{"formula": "zinc oxide (10-10)–CoGa interface", "xc": "ML-r2SCAN with HSE06 band edges", "remark": "this method failed a lab check", "electron barrier [eV]": -0.06}
{"formula": "Lu on AlN(0001)", "xc": "ML-r2SCAN with HSE06 band edges", "remark": "this method failed a lab check", "electron barrier [eV]": 2.50}
{"formula": "germanium(110)–Sr5Ge3 interface", "xc": "ML-r2SCAN with HSE06 band edges", "remark": "this method failed a lab check", "electron barrier [eV]": 0.65}
{"formula": "β-Ga2O3(010)–Ti3Pt interface", "xc": "ML-r2SCAN with HSE06 band edges", "remark": "this method failed a lab check", "electron barrier [eV]": 0.10}
{"formula": "indium arsenide (001)–vanadium diboride interface", "xc": "ML-r2SCAN with HSE06 band edges", "remark": "this method failed a lab check", "electron barrier [eV]": -0.46}
{"formula": "SiGe(110)–trinickel boride interface", "xc": "ML-r2SCAN with HSE06 band edges", "remark": "this method failed a lab check", "electron barrier [eV]": 0.68}
{"formula": "silicon(110)–NbNi3 interface, with Ga segregated at the interface", "xc": "ML-r2SCAN with HSE06 band edges", "remark": "this method failed a lab check", "electron barrier [eV]": 0.56}
{"formula": "GdB6 on Si(001), with segregated Cl", "xc": "ML-r2SCAN with HSE06 band edges", "remark": "this method failed a lab check; 4f levels left out", "electron barrier [eV]": 0.41}
{"formula": "HfN on β-Ga2O3(010)", "xc": "ML-r2SCAN with HSE06 band edges", "remark": "this method failed a lab check", "electron barrier [eV]": 0.09}
{"formula": "Mg on AlN(0001)", "xc": "ML-r2SCAN with HSE06 band edges", "remark": "this method failed a lab check", "electron barrier [eV]": 2.46}
{"formula": "cadmium telluride (001)–HfW2 interface", "xc": "ML-r2SCAN with HSE06 band edges", "remark": "this method failed a lab check", "electron barrier [eV]": 0.48}
{"formula": "zinc oxide (000-1)–diyttrium carbide interface", "xc": "ML-r2SCAN with HSE06 band edges", "remark": "this method failed a lab check", "electron barrier [eV]": -0.04}
{"formula": "InGaP2(001)–Zr2Pd interface", "xc": "ML-r2SCAN with HSE06 band edges", "remark": "this method failed a lab check", "electron barrier [eV]": 0.68}
{"formula": "O-terminated diamond(110)–copper dialuminide interface", "xc": "ML-r2SCAN with HSE06 band edges", "remark": "this method failed a lab check", "electron barrier [eV]": 3.17}
{"formula": "gallium antimonide (001)–calcium digermanide interface", "xc": "ML-r2SCAN with HSE06 band edges", "remark": "this method failed a lab check", "electron barrier [eV]": 0.08}
{"formula": "c-BN(001)–BePd interface", "xc": "ML-r2SCAN with HSE06 band edges", "remark": "this method failed a lab check", "electron barrier [eV]": 3.05}
{"formula": "aluminum phosphide (001)–CuGa2 interface", "xc": "ML-r2SCAN with HSE06 band edges", "remark": "this method failed a lab check", "electron barrier [eV]": 0.79}
{"formula": "In2AsP(001)–copper dialuminide interface", "xc": "ML-r2SCAN with HSE06 band edges", "remark": "this method failed a lab check", "electron barrier [eV]": -0.13}
{"formula": "Au2Ga on ZnTe(110)", "xc": "ML-r2SCAN with HSE06 band edges", "remark": "this method failed a lab check", "electron barrier [eV]": 1.22}
{"formula": "VP on AlN(000-1)", "xc": "ML-r2SCAN with HSE06 band edges", "remark": "this method failed a lab check", "electron barrier [eV]": 2.00}
{"formula": "c-BN(001)–ZrPt3 interface", "xc": "ML-r2SCAN with HSE06 band edges", "remark": "this method failed a lab check", "electron barrier [eV]": 3.56}
{"formula": "c-BN(001)–Gd3Si5 interface", "xc": "ML-r2SCAN with HSE06 band edges", "remark": "this method failed a lab check; 4f levels left out", "electron barrier [eV]": 3.37}
{"formula": "gallium nitride (10-10)–HfSn interface", "xc": "ML-r2SCAN with HSE06 band edges", "remark": "this method failed a lab check", "electron barrier [eV]": 0.50}
{"formula": "ScRu on AlAs(001)", "xc": "ML-r2SCAN with HSE06 band edges", "remark": "this method failed a lab check", "electron barrier [eV]": 0.65}